| compound | symmetry | system | theory | remark | result |
|---|---|---|---|---|---|
| monoclinic Fe<sub>3</sub>GaAg | C2/m | - | ML-r²SCAN | - | ħω_p 5.05 eV |
| orthorhombic Sc<sub>2</sub>S<sub>3</sub> | Fddd | (001) slab, from the bulk band edges | ML-HSE | - | E<sub>vac</sub> − E<sub>VBM</sub> 5.94 eV |
| orthorhombic Zr<sub>2</sub>W<sub>3</sub>Ge<sub>4</sub> | Pnma | neutral tungsten vacancy, W-rich chemical potentials | ML-r²SCAN | - | E<sub>f</sub> 0.04 eV |
| Ti6VSi2Ni | Fm-3m | - | ML-r²SCAN | - | estimated electronic band gap 0.00 eV |
| tetragonal SnCo<sub>4</sub>Ga<sub>8</sub> | I4/mmm | - | ML-r²SCAN | - | shear modulus μ 60 GPa |
| triclinic In<sub>2</sub>SiAg<sub>4</sub>Te<sub>3</sub>Se<sub>4</sub> | P-1 | selenium vacancy | ML-DD-RSH-CAM | further charges may be stable | (0/-1) thermodynamic transition level above the valence band edge 1.34 eV |
| orthorhombic ZrRhCu<sub>2</sub> | Pmmn | (010) slab | an ML model of the study of adsorption in HSE06 (starting from r2SCAN's structures) | - | HSE06 adsorption energy of H -0.76 eV |
| Y<sub>x</sub>Bi<sub>1−x</sub>InO<sub>3</sub> (x = 0.5)/YScO<sub>3</sub> heterostructure, strained to SrTiO<sub>3</sub> (001) | - | - | an ML model of a dielectric-dependent hybrid + spin-orbit coupling | this method failed a lab check | valence band offset of Y<sub>0.5</sub>Bi<sub>0.5</sub>InO<sub>3</sub> with respect to YScO<sub>3</sub> 0.95 eV |
| monoclinic CsCoMo<sub>2</sub>O<sub>8</sub> | C2/m | - | ML-r2SCAN+U | - | formation energy from the elements -1.87 eV atom⁻¹ |
| monoclinic CaInNi | C2/m | - | ML-r²SCAN | - | ħω_p 3.97 eV |
| monoclinic Y<sub>3</sub>MgNbNi<sub>2</sub>Sn<sub>2</sub> | Cc | (20-1) slab | ML-r²SCAN | - | specific surface energy 1.34 J m-2 |
| Fm-3m Cu(111) on R-3m Ba3Nb2O8(01-12) | - | - | ML-r2SCAN+rVV10 with HSE06 band edges | this method failed a lab check | electron injection barrier 2.29 eV |